Task: estimate the ML-r²SCAN+rVV10 with HSE06 band edges result for tetragonal SrMoO4(001)/cubic CaF2(110), fit 2.
Answer: valence offset (film less substrate) 1.7 eV